crystal & symmetry & system & method & result \\
\hline
ordered Mg$_{0.75}$Hg$_{0.25}$Se & No. 31 & absolute temperature 300 K & ML-r2SCAN & lattice thermal conductivity κ$_{pure}$ of isotopically pure material 2.50 W/m·K \\
BaFe$_2$PdO$_5$ & No. 127 & - & ML-r2SCAN & Tr(κ$_L$)/3 of the isotopically pure material at 300 K (BTE, r2SCAN functional) 4.9 W/m·K \\
KBeAlAs$_2$ & No. 14 & - & ML-r2SCAN & Tr(κ$_L$)/3 of the isotopically pure material at 300 K (BTE, r2SCAN functional) 4.5 W/m·K \\
HgCdS2 & I-42d & at 300 K & ML-r²SCAN+rVV10 & lattice thermal conductivity κ$_{pure}$ of isotopically pure material 0.69 W/m·K \\
K$_9$Li$_9$AcP$_7$ & No. 4 & temperature: 300 & ML-r2SCAN & Tr(κ$_L$)/3 of the isotopically pure material at 300 K (BTE, r2SCAN functional) 0.87 W/m·K \\
Ba$_2$CrPo$_2$O$_7$ & No. 62 & absolute temperature 300 K & ML-r²SCAN+U & lattice thermal conductivity κ$_{pure}$ of isotopically pure material 1.32 W/m·K \\
ScGa$_3$(BO$_3$)$_4$ & No. 155 & absolute temperature 300 K & ML-r2SCAN & lattice thermal conductivity κ$_{pure}$ of isotopically pure material 7.7 W/m·K \\
ordered CdSe$_{0.75}$S$_{0.25}$ & No. 160 & absolute temperature 300 K & ML-r²SCAN+rVV10 & lattice thermal conductivity κ$_{pure}$ of isotopically pure material 5.8 W/m·K \\
Rb$_2$NiAuO$_4$ & No. 8 & absolute temperature 300 K & ML-r²SCAN+U & lattice thermal conductivity κ$_{pure}$ of isotopically pure material 2.97 W/m·K \\
Ti$_3$Sn$_2$TePb$_{18}$O$_{36}$ & No. 2 & absolute temperature 300 K & ML-r2SCAN & lattice thermal conductivity κ$_{pure}$ of isotopically pure material 1.05 W/m·K \\
Sr$_2$Bi$_2$O$_5$ & No. 14 & absolute temperature 300 K & ML-r2SCAN & lattice thermal conductivity κ$_{pure}$ of isotopically pure material 1.62 W/m·K \\
CsGdMnO$_3$ & No. 12 & absolute temperature 300 K & ML-r2SCAN & lattice thermal conductivity κ$_{pure}$ of isotopically pure material 2.65 W/m·K \\
LiPbUS4 & Imma & at 300 K & ML-r²SCAN+rVV10 & lattice thermal conductivity κ$_{pure}$ of isotopically pure material 2.10 W/m·K \\
CaBTe$_3$ & No. 14 & - & ML-r2SCAN & Tr(κ$_L$)/3 of the isotopically pure material at 300 K (BTE, r2SCAN functional) 0.56 W/m·K \\
Pr$_3$(SO$_3$)$_4$F & No. 186 & absolute temperature 300 K & ML-r2SCAN & lattice thermal conductivity κ$_{pure}$ of isotopically pure material 1.01 W/m·K \\
CaVP$_4$O$_{12}$ & No. 15 & absolute temperature 300 K & ML-r²SCAN+U & lattice thermal conductivity κ$_{pure}$ of isotopically pure material 1.19 W/m·K \\
Sr$_2$Cu$_2$RuO$_6$Br$_2$ & No. 12 & absolute temperature 300 K & ML-r2SCAN & lattice thermal conductivity κ$_{pure}$ of isotopically pure material 1.52 W/m·K \\
Mn8ZnCoO10 & P-1 & at 300 K & ML-r²SCAN+U & lattice thermal conductivity κ$_{pure}$ of isotopically pure material 7.8 W/m·K \\
BiMnS$_2$F & No. 99 & absolute temperature 300 K & ML-r²SCAN+rVV10 & lattice thermal conductivity κ$_{pure}$ of isotopically pure material 2.71 W/m·K \\
YScZrO5 & P31m & at 300 K & ML-r2SCAN & lattice thermal conductivity κ$_{pure}$ of isotopically pure material 5.5 W/m·K \\
triclinic bikitaite (LiAlSi$_2$O$_6$·H$_2$O) & - & absolute temperature 300 K & ML-r2SCAN & lattice thermal conductivity κ$_{pure}$ of isotopically pure material 4.4 W/m·K \\
Ba$_6$SrU$_4$Mn$_3$Zn$_2$O$_{24}$ & No. 149 & absolute temperature 300 K & ML-r²SCAN+U & lattice thermal conductivity κ$_{pure}$ of isotopically pure material 1.70 W/m·K \\
NaLiIn$_2$Ga$_2$Cu$_2$Te$_8$ & No. 12 & - & ML-r²SCAN+rVV10 & Tr(κ$_L$)/3 of the isotopically pure material at 300 K (BTE, r2SCAN functional) 1.06 W/m·K \\
InSbO$_3$ & No. 182 & - & ML-r²SCAN+rVV10 & Tr(κ$_L$)/3 of the isotopically pure material at 300 K (BTE, r2SCAN functional) 9.1 W/m·K \\